# Neural-network predictions for known or invented materials (not simulated directly)

Calculations on Mg5As2O2 (Fmmm) with ML-r2SCAN+rVV10 yield a longitudinal sound speed of 6.36 km/s. Calculations on CaIrGa6 (P4/mmm) with ML-r²SCAN yield a longitudinal sound speed of 4.16 km/s. Calculations on Zr4AlSbN2 (P-6m2) with ML-r²SCAN yield a longitudinal sound speed of 6.15 km/s. With ML-r²SCAN, we obtain for Ca10Mg3In4Ge3Pt3 (Pmmn) a longitudinal sound speed of 4.19 km/s. With ML-r²SCAN, we obtain for Tb3Rh3MnSn2 (Amm2) a longitudinal sound speed of 4.11 km/s. Calculations on La5Al3Zn2Ag10 (Pmm2) with ML-r²SCAN yield a longitudinal sound speed of 3.73 km/s. Calculations on Fe8Al (I4/mmm) with ML-r²SCAN yield a longitudinal sound speed of 5.86 km/s. Calculations on Ca3LaSe8 (R3m) with ML-r²SCAN yield a longitudinal sound speed of 3.89 km/s. With ML-r²SCAN, we obtain for Ta3Cu4 (I4/mmm) a longitudinal sound speed of 4.57 km/s. With ML-r²SCAN, we obtain for CaTh(PO4)2 (Pc) a longitudinal sound speed of 5.70 km/s. Calculations on CaCo4C (P6/mmm) with ML-r²SCAN yield a longitudinal sound speed of 6.03 km/s. With ML-r²SCAN, we obtain for LiAg2Ge (Fm-3m) a longitudinal sound speed of 3.76 km/s.